Machine-learning estimates, not calculations

Within estimated r2SCAN+rVV10, orthorhombic Ge2ON2(100)/olivine-type BeAl2O4(101) is found to have an interfacial work of separation of 2.92 J/m².

cubic Nb3Ge(111)/trigonal MgCl2(0001) was studied in estimated r2SCAN+rVV10 (remark: this method failed a lab check: work of separation), where its interfacial work of separation equals 0.46 J/m².

Within estimated r2SCAN+rVV10, cubic SrMg(110)/fcc Ag(111) is found to have an interfacial work of separation of 1.75 J/m².

I41/amd Mo2N(001) on I4/m Nb4N5(001) was studied in estimated r2SCAN+rVV10, where its interfacial work of separation equals 4.21 J/m².

Cu(001) on PtSi(111) (MnP structure) was studied in estimated r2SCAN+rVV10 (remark: this method has passed no lab check, and failed one on pairs that react), where its interfacial work of separation equals 2.94 J/m².

hexagonal WC(10-10)/zinc-blende ZnTe(100) was studied in estimated r2SCAN+rVV10 (remark: this method failed a lab check: work of separation), where its interfacial work of separation equals 0.82 J/m².

PbFCl-type NdSF(001)/cubic GaSb(100) was studied in estimated r2SCAN+rVV10, where its interfacial work of separation equals 0.43 J/m².

P4/nmm TmOI(001) on R-3m CuGaO2(01-12) was studied in estimated r2SCAN+rVV10, where its interfacial work of separation equals 0.31 J/m².

trigonal AgScSe2(10-10)/orthorhombic Ca3SiO(110) was studied in estimated r2SCAN+rVV10, where its interfacial work of separation equals 1.31 J/m².

Within estimated r2SCAN+rVV10, hexagonal Ti2AlC(0001)/hexagonal NdGa2(10-11) is found to have an interfacial work of separation of 3.25 J/m².

Fm-3m YB12(110) on Fm-3m PtIn2(110) was studied in estimated r2SCAN+rVV10, where its interfacial work of separation equals 2.26 J/m².

Fd-3m LiZn(100) on I4/mcm Zr2Ni(101) was studied in estimated r2SCAN+rVV10, where its interfacial work of separation equals 2.24 J/m².

Ca-terminated CaZrO3(010) with a Zr(0001) overlayer was studied in estimated r2SCAN+rVV10 (remark: this method failed a lab check: a work of adhesion's change between two substrates), where its interfacial work of separation equals 1.68 J/m².

cubic La(111)/tetragonal InGaP2(112) [zincblende (110)] was studied in estimated r2SCAN+rVV10 (remark: this method failed a lab check: work of separation), where its interfacial work of separation equals 2.26 J/m².

Within estimated r2SCAN+rVV10, pyrite-type PdSb2(110)/tetragonal AgInSe2(101) (remark: this method failed a lab check: work of separation) is found to have an interfacial work of separation of 0.88 J/m².

tetragonal Y2BiO2(001)/cubic Ir(110) was studied in estimated r2SCAN+rVV10, where its interfacial work of separation equals 3.92 J/m².

Within estimated r2SCAN+rVV10, P63/mmc ZrNi3(10-10) on Fd-3m Si(100) (remark: this method failed a lab check: work of separation) is found to have an interfacial work of separation of 3.44 J/m².

Within estimated r2SCAN+rVV10, bcc Na(110)/hexagonal ScTe(10-11) is found to have an interfacial work of separation of 0.74 J/m².

Pnma GdScO3(100) on Pm-3m RbCaF3(110) was studied in estimated r2SCAN+rVV10, where its interfacial work of separation equals 1.35 J/m².

Within estimated r2SCAN+rVV10, C2/m Nb2Se(100) on Pm-3m CsAu(110) (remark: this method failed a lab check: work of separation) is found to have an interfacial work of separation of 0.85 J/m².

α-silicon nitride-type Si3N4(0001) with a Hf(0001) overlayer was studied in estimated r2SCAN+rVV10 (remark: this method failed its lab check), where its interfacial work of separation equals 3.4 J/m².

rutile-type TiO2(101) with a La(001) overlayer was studied in estimated r2SCAN+rVV10 (remark: this method failed a lab check: a work of adhesion's change between two substrates), where its interfacial work of separation equals 2.2 J/m².

Within estimated r2SCAN+rVV10, hexagonal CuS(0001)/hexagonal Zr5Al3C(10-11) is found to have an interfacial work of separation of 3.65 J/m².

Pnma SrTa2O6(100) on F-43m GaP(110) was studied in estimated r2SCAN+rVV10, where its interfacial work of separation equals 1.05 J/m².